Source of all values: a machine-learned model estimating the named method's output, not calculations or measurements. Some random noise has been added.

Within ML-r²SCAN, the best-site segregation energy (interface minus semiconductor interior) for nitrogen on a host lattice site placed at the La-on-Si(110) interface (remark: an idealized interface) comes to about -3.3 eV.
We consider the NiSi (MnP type)/SiGe(110) heterointerface hosting bismuth substituting for Si (remark: an idealized interface), for which the ML-r²SCAN bulk-to-interface segregation energy is -0.6 eV.
Q: What is the ML-r²SCAN segregation energy (energy change on moving the dopant from inside the semiconductor to its most stable interface site) for the Cl_i defect at an interface site in the Mg/Si(110) stack (remark: an idealized interface)? A: -4.82 eV.
Within ML-r²SCAN, the interfacial dopant segregation energy for an interstitial sulfur atom at the interface of Sc₅Si₃ on Ge(100) (remark: an idealized interface) comes to about -4.8 eV.
For TiSb (relaxed from COD 1531830) on Si(100) with substitutional indium on the Si site at the interface (remark: an idealized interface), the interfacial segregation energy expected from ML-r²SCAN is -1.4 eV.
[ML-r²SCAN] The interfacial dopant segregation energy for an interstitial hafnium atom at the interface between Mo₃Ge (A15) and Ge(111) (remark: an idealized interface) is -2.3 eV.
Result for bismuth at a site normally held by Si at the junction of TaIr₃ and Si(110) (remark: an idealized interface), ML-r²SCAN level, segregation energy: -1.23 eV.
Density functional theory with ML-r²SCAN puts the segregation energy per dopant atom for the C_i defect where Ti₂Ga₃ (relaxed from COD 1522704) meets Ge(111) (remark: an idealized interface) at about -2.9 eV.
This section concerns selenium on the Si sublattice at the junction of Ca₅Ge₃ (relaxed from COD 1525750) and Si(110) (remark: an idealized interface), whose solute segregation energy (energy with the dopant at its preferred interface site less that with it in the semiconductor) in ML-r²SCAN is -2.7 eV.
